Compound; Symmetry; Case; Functional; Result
YNbO4 (yttrium niobate); C2/c; yttrium diffusion via vacancies, ion charge: 3, path: the easiest; ML-r2SCAN on a learned potential's paths; activation energy for migration 2.99 eV
proustite (silver thioarsenite); -; -; ML-r2SCAN meta-GGA; bulk modulus 32.9 GPa